Task: estimate the ML-r2SCAN and r2SCAN+rVV10 result for Hg₃TeSe₂ (P2₁/c).
Answer: total (electronic + ionic) dielectric constant 25.3

Task: estimate the ML-DFT (r2SCAN) result for a dilute Nb solute in V (Im-3m).
Answer: heat of solution with respect to the pure elemental solute 0.22 eV

Q: What does ML-DFT (r2SCAN) give for the (001) surface of Zr2Zn3Pd9Ru2 (P21212)?
A: The surface formation energy is 1.58 J/m2.

Q: What does ML-hybrid DFT (HSE06) give for a cadmium vacancy defect in Ca₅Cd₁₀Te₃Se₁₂ (Pc) (remark: further charges may be stable)?
A: The acceptor ionization energy (0/1−) is 0.67 eV.

Task: estimate the ML-DFT (r2SCAN) result for Zr₃Mo in contact with zirconia, with 2 interfacial O atoms per nm² (remark: a learned potential made the glass).
Answer: unrelaxed W_ad 3.98 J/m2

Task: estimate the ML-hybrid DFT (HSE06) result for Y₇Bi₄Te₈As₄Se (Pmn2₁).
Answer: predicted bandgap 0.00 eV

Task: estimate the ML-DFT (r2SCAN) result for Zr3GaRh (P-31m).
Answer: room-temperature resistivity 85 μΩ·cm

Q: What does ML-r2SCAN+rVV10 with HSE06 band edges give for Fm-3m LiCl(100) on P-3m1 CaMg2Bi2(10-11)?
A: The ΔE_v (LiCl relative to CaMg₂Bi₂) is -5.24 eV.

Q: What does ML-r2SCAN+rVV10 give for indium(101)/Ti-terminated tetragonal perovskite-type lead titanate (100) (remark: this method failed a lab check)?
A: The W_sep is 0.69 J/m2.

Q: What does ML-r2SCAN with HSE06 band edges give for interstitial silver in orthorhombic AgInSe₂ (at the defect's most favorable μ limit) (remark: further charges may be stable)?
A: The formation energy (E_F = E_g/2) is 0.44 eV.

Q: What does ML-DFT (r2SCAN) give for a-AsTeS (atomic ratio As:Te:S = 41:23:36) (remark: a learned potential made the glass)?
A: The low-frequency dielectric constant is 14.3.

Q: What does ML-DFT (r2SCAN) give for Sr₅GeP₂ (C2)?
A: The E_f is -0.99 eV/atom.

Task: estimate the ML-DFT (r2SCAN) result for LaRh2As2 (P1).
Answer: ħω_p 2.04 eV

Q: What does ML-r2SCAN+rVV10 with HSE06 band edges give for a film of hexagonal gallium nitride (112̄0) on cubic nickel oxide (100)?
A: The ΔE_v (GaN relative to NiO) is 0.29 eV.

Task: estimate the ML-r2SCAN+rVV10 result for Sn₅Ti₄ScN₁₀ (P4₂/mnm).
Answer: predicted bandgap 0.00 eV

Q: What does ML-r2SCAN+rVV10 give for Fm-3m HgF2(100) on P42/nmc HfO2(001) (remark: this method failed a lab check)?
A: The W_sep is 1.97 J/m2.